* Ba4AsS2 (Cmcm), neutral Ba vacancy, Ba-rich: ML-DFT-r2SCAN energy of formation 1.73 eV